Estimates, from a fitted model

Columns: ML-estimated melting temperature [kelvin]; ML-estimated formation enthalpy [eV/atom]; ML-estimated bulk modulus B [GPa]
In2Yb | 1262 -0.50 52
Dy2O10S2Se3Sm2 | 1316 -2.5 72
P5Pt8 | 1371 -0.48 210
As2CuInSe6 | 776 -0.26 31
Cu6Mg5Zr | 1042 -0.12 80
AlGd9NdO12Sb3 | 2114 -3.1 110
Cr3Pb2Se2 | 1155 -0.34 55
CdH2 | 452 0.17 28
cubic F6Rb3Sm (Fm-3m) | 1268 -3.5 30
BrEuF8PSr | 845 -3.4 40
Br4LiSc | 781 -1.9 16
Br2OZn2 | 945 -1.4 27
PtSr | 1750 -0.76 65
LiTe2 | 793 -0.53 27
IrO3Sm | 2008 -2.3 200
CrO8P2Ti | 1361 -2.7 57
Ti0.16Sc0.84N | 2895 -2.1 220
tetragonal Rh2S6W (P4_2/mnm) | 1471 -0.60 100
Te3Yb2 | 1602 -1.5 48
AlRh3 | 1834 -0.52 220
tetragonal In0.9Bi0.1 (I4/mmm) | 406 -0.06 40
GdPd2 | 1701 -0.9 120
Si2H2S3 | 472 -0.50 11
Cl2Si3 | 753 -0.64 23